# Neural-network predictions for possibly hypothetical materials

ML-r2SCAN+rVV10 predicts that Pnma Sb2S3 (100) on Fm-3m NaH (100) (remark: this method failed a lab check) has an ideal work of separation of 0.19 J/m².
ML-r2SCAN+rVV10 predicts that Fm-3m K2PdCl6 (111) on Fm-3m PbSe (111), coincidence cell 2 (remark: this method failed a lab check) has an ideal work of separation of 0.36 J/m².
ML-r2SCAN+rVV10 predicts that Fm-3m NdSe (100) on F-43m CuCl (110) (remark: this method failed a lab check) has an ideal work of separation of 1.02 J/m².
ML-r2SCAN+rVV10 predicts that Pa-3 RuS2 (100) on R-3c CaCO3 (0001) (remark: this method failed a lab check) has an ideal work of separation of 0.60 J/m².